Surrogate-model predictions

- BAs [F-43m], +2 state of interstitial Mn atoms, zinc-blende: estimated HSE06 kinetic barrier to long-range diffusion 1.99 eV